Wherever a method is named below, the value is a machine-learned estimate of what it would give, not a calculation or measurement. Some random noise has been added.

System: a C_O-Sc_i pair in ceria (CeO2) (Fm-3m); functional: surrogate hybrid DFT (HSE06); E_bind for neutral pair from neutral constituents (positive means attraction): 2.52 eV.
For a system consisting of a layer of TiN (001) on a substrate of rhombohedral perovskite-structured LaAlO$_3$ (11-20) with an amount of Mg equivalent to 1/4 ML sandwiched between them (remark: this method failed a lab check: a work of adhesion's change between two substrates), the surrogate r²SCAN+rVV10 work of adhesion (energy per area to part the interface into relaxed surfaces, leaving the impurity where the energy is lower) is 1.2 J/m².
In the surrogate DFT (r2SCAN) description of a substitutional B atom at the junction of NbIr and Si (110) (remark: an idealized interface), the interfacial segregation energy (energy at the preferred interface site, taking the semiconductor interior as zero) is -0.5 eV.
The surrogate hybrid DFT (HSE06) result for the binding energy for neutral defects (positive if bound) of a Br substitutional on Si paired with Cr in an interstitial position (Br_Si–Cr_i) in zinc-blende SiGe (ordered alloy) is 1.59 eV.
Surrogate DFT (r2SCAN) | an extra Cu atom between lattice sites at the SiGe (110) face beneath a layer of RhGe (MnP type) (remark: an idealized interface) | segregation energy per dopant atom | about -1.8 eV
With the surrogate r²SCAN+rVV10 functional, the work of separation (relaxed, with the impurity staying on whichever surface gives the lower energy) for W (110) bonded to SiO$_2$ (101) (α-cristobalite type) with 3.7e14 O atoms per square centimetre in between (remark: this method failed a lab check: a work of adhesion's change between two substrates) works out to about 0.5 J/m².
Note on substitutional Sn at the interface of Si (111) with an overlayer of Ni$_2$B (remark: an idealized interface): segregation energy (final minus initial energy as the dopant leaves the semiconductor interior for the best interface site) with surrogate DFT (r2SCAN) is -0.5 eV.
For Y on Ge's site next to interstitial N in diamond-cubic Ge (Fd-3m), the binding energy for neutral defects (> 0 is attractive) at the surrogate hybrid DFT (HSE06) level of theory is 2.5 eV.
The short answer is that the surrogate hybrid DFT (HSE06) E_b (positive = bound) for neutral defects for the complex formed by vanadium on a lattice site and Pd at an interstitial site in diamond cubic Si is 1.5 eV.
When the calcium-molybdenum pair (CaTi–MoTi) in rutile (TiO2) is treated with surrogate hybrid DFT (HSE06), the binding energy of the complex for neutral defects (positive if bound) is about 2.00 eV.
Within the surrogate hybrid DFT (HSE06) approximation, the complex binding energy for neutral defects (energy cost of separating the pair) for a defect pair of interstitial vanadium and interstitial Ni in rhombohedral lanthanum aluminate (R-3c) takes the value 0.76 eV.
Entry for the Bi_Sb-Coᵢ associate in GaSb-I: surrogate hybrid DFT (HSE06) binding energy E_b for neutral pair from neutral constituents (isolated defects minus complex) = about 0.1 eV.
Evaluating the interstitial-to-cluster binding energy for the Zr_i defect trapped by the Sn2V complex in germanium (remark: all defects neutral) with surrogate hybrid DFT (HSE06) gives 2.2 eV.
The surrogate hybrid DFT (HSE06) prediction for the pair binding energy (neutral defects, positive means attraction) of Al on Cd's site next to Sb on Cd's site in zinc-blende CdTe (F-43m) is 0.6 eV.
Note on the a-Ga$_2$O$_3$/Si (100) interface with the W_i defect (remark: an idealized interface; a learned potential made the glass): energy of segregation (dopant at the optimal interface site minus dopant in the semiconductor) with surrogate DFT (r2SCAN) is 0.3 eV.
For a substitutional Bi impurity at the O site complexed with a native O interstitial in θ-aluminum(III) oxide, the surrogate hybrid DFT (HSE06) complex binding energy (neutral defects, > 0 is attractive) is about 1.7 eV.
For the Ir (001)/rock salt-structured TiN (001) junction incorporating 5.0e14 atoms/cm² of Ti (remark: this method has passed no lab check, and failed one on pairs that react), the relaxed adhesion energy (work per area to split the interface, minimized over which surface keeps the impurity) at the surrogate r²SCAN+rVV10 level of theory is 3.00 J/m².
